compound & space group & case & theory & remark & result \\
\hline
KTaO3/La0.5Y0.5ScO3 on PbTiO3(001) & - & - & an ML model of a dielectric-dependent hybrid+SOC & this method failed a lab check & valence band discontinuity ΔE$_{v}$ (positive if higher in the first layer) -0.19 eV \\
Au$_{3}$In/gallium arsenide (110) Schottky contact & - & - & ML-r2SCAN with HSE06 band edges & this method failed a lab check & barrier height Φ$_{Bn}$ 0.87 eV \\
strontium magnesium tungstate & C2/m, No. 12 & - & ML-r²SCAN & - & high-frequency relative permittivity 4.07 \\
SrMo$_{2}$Te$_{4}$ & P1, No. 1 & - & ML-r²SCAN & - & formation enthalpy -0.66 eV atom⁻¹ \\
SrHClF$_{2}$ & P2$_{1}$/m, No. 11 & - & ML-r²SCAN & without LO-TO splitting & highest-frequency Γ mode without LO–TO splitting 3128 cm⁻¹ \\
SnCN2 & P63/mmc & - & ML-r²SCAN & - & modulus of rigidity (G) 16.5 GPa \\
InAs0.6875P0.3125/Al0.5625Ga0.4375As0.375Sb0.625 on InP(110) & - & - & ML-HSE06+SOC & this method failed a lab check & conduction band discontinuity ΔE$_{c}$ (positive if higher in the second layer) 0.90 eV \\
Zr$_{4}$CuIn & P4/mmm, No. 123 & - & ML-r²SCAN & - & plasma frequency ω$_{p}$ 3.41 eV \\
Ga$_{4}$GeB & P4/nbm, No. 125 & (001)-oriented surface & ML-r²SCAN & - & γ$_{surf}$ 0.65 J m⁻² \\
W & Pm-3n & dilute Hf solute & ML-r²SCAN & - & heat of solution ΔH$_{sol}$ from the pure element 0.24 eV \\
Ge$_{7}$SiF$_{32}$ & I$\bar{4}$3m, No. 217 & (100)-oriented surface, from the bulk band edges & ML-r²SCAN & - & ionization potential 10.94 eV \\
film of copper aluminum disulfide (110) on indium phosphide (111)B & - & - & ML-r2SCAN+rVV10 with HSE06 band edges & - & valence band discontinuity ΔE$_{v}$ (positive if higher in the film) -0.47 eV \\
yttrium hydride oxide & F$\bar{4}$3m, No. 216 & - & ML-r²SCAN & - & bulk modulus B 133 GPa \\
amorphous silver-selenium (29 at.% Ag and 71 at.% Se) & - & - & ML-r2SCAN+rVV10 & a learned potential made the glass & mass density 5.92 g/cc \\
film of yttrium indium oxide (10$\bar{1}$0) on bismuth niobate (010) & - & - & ML-r2SCAN+rVV10 with HSE06 band edges & - & valence band discontinuity ΔE$_{v}$ (positive if higher in the film) -0.20 eV \\
yttrium fluoroselenide & C2/m, No. 12 & - & ML-r²SCAN & - & m$_{e}$* 0.90 mₑ \\
NaZr3Te6 & P-1 & - & ML-r2SCAN+rVV10 & - & formation enthalpy -1.07 eV atom⁻¹ \\
Ba2TeAs2 & P21/c & - & ML-DD-r2SCANH with spin-orbit coupling & - & estimated bandgap 1.35 eV \\
cadmium orthovanadate & Cmce, No. 64 & (010)-oriented surface, from the bulk band edges & ML-r²SCAN & - & ionization potential 7.72 eV \\
calcium monofluorophosphate & P2$_{1}$/c, No. 14 & - & ML-HSE06 & without LO-TO splitting & highest-frequency Γ mode without LO–TO splitting 1224 cm⁻¹ \\
Cs2ThAs2 & P-3m1 & - & ML-r2SCAN+rVV10 & - & m$_{e}$* 0.61 mₑ \\
film of nickel ferrite (100) [spinel (110)] on cadmium telluride (110) & - & - & ML-r2SCAN+rVV10 with HSE06 band edges & - & valence band discontinuity ΔE$_{v}$ (positive if higher in the film) -1.08 eV \\
LaSbIn & P$\bar{6}$2m, No. 189 & - & ML-r²SCAN & - & bulk modulus B 53 GPa \\
PbP$_{2}$O$_{7}$ & P2$_{1}$/c, No. 14 & temperature: 300 K & ML-r²SCAN & - & lattice thermal conductivity without isotope scattering 1.77 W/(m·K) \\
Al$_{0.125}$Ga$_{0.875}$As$_{0.5625}$P$_{0.4375}$/InGaP (In fraction 0.625) heterostructure grown on InP(001) & - & - & ML-HSE06+SOC & this method failed a lab check & conduction band discontinuity ΔE$_{c}$ (positive if higher in the second layer) -0.09 eV \\
Cr$_{3}$SbN$_{5}$ & R3m, No. 160 & - & ML-r²SCAN & - & estimated bandgap 0.00 eV \\
Pm-3m RbAu(100) on F-43m InAs(100), fit 2 & - & - & ML-r2SCAN+rVV10 with HSE06 band edges & - & valence band discontinuity ΔE$_{v}$ (positive if higher in the film) 0.09 eV \\
interface between largely disordered Sc$_{3}$Si and amorphous hafnium silicate & - & - & ML-r²SCAN & a learned potential made the glass & work of separation with slabs frozen at the interface geometry 3.56 J m⁻² \\
palladium disulfide monolayer supported on platinum(111) & - & - & ML-r2SCAN+rVV10 with HSE06 band edges & this method failed a lab check & barrier height Φ$_{Bn}$ 0.79 eV \\
amorphous Ta88Na12 oxynitride with 44% N & - & - & ML-r2SCAN+rVV10 & a learned potential made the glass & elastic modulus (E) 124 GPa \\
a-Al$_{29.4}$Hf$_{12}$O$_{39.2}$N$_{19.3}$ & - & - & ML-r2SCAN with HSE06's shift & a learned potential made the glass; this method failed a lab check & estimated Tauc gap energy E$_{T}$ 4.23 eV \\
Ba$_{2}$SiOS$_{3}$ & Immm, No. 71 & - & ML-r²SCAN & - & high-frequency relative permittivity 4.40 \\